Estimated by a model fitted to DFT

AlAs [F-43m], Bi migration by the interstitial mechanism, zinc-blende, charge +3 / ML-estimated r²SCAN / migration barrier: 1.56 eV
Y2O3 [Ia-3], Cd migration by the interstitial mechanism, bixbyite, charge +2 / estimated r²SCAN / migration barrier: 0.97 eV
rhombohedral lithium metatantalate [R3c], interstitial Hf diffusion, q=+4 / ML-estimated HSE / migration barrier: 3.61 eV
CdTe [F-43m], Hf migration by the interstitial mechanism, zinc-blende, charge +2 / estimated r²SCAN / migration barrier: 1.25 eV
polar orthorhombic hafnium dioxide [Pca2_1], interstitial In diffusion, q=+1 / ML-estimated HSE / migration barrier: 1.66 eV
gallium(III) phosphide (GaP), interstitial Sb diffusion, q=+3 / ML-predicted r²SCAN / migration barrier: 1.57 eV
wurtzite beryllia [P6_3mc], interstitial Mo diffusion, q=+2 / ML-estimated HSE / migration barrier: 1.98 eV
Ga2O3 [C2/m], Nb migration by the vacancy mechanism, β-phase, on Ga's site, paired with a vacancy of Ga, charge -2 / ML-r²SCAN / migration barrier: 2.51 eV
tetragonal zirconium oxide [P4_2/nmc], interstitial Ti diffusion, q=+3 / ML-HSE / migration barrier: 2.45 eV
zinc telluride (ZnTe), interstitial Ta diffusion, q=0 / ML-HSE / migration barrier: 1.47 eV
platinum (Pt), diffusion of Pt-site P via Pt vacancies / surrogate r²SCAN / migration barrier: 0.69 eV
gallium(III) nitride (GaN), diffusion of N-site Cl via N vacancies, q=+3 / ML-predicted r²SCAN / migration barrier: 3.91 eV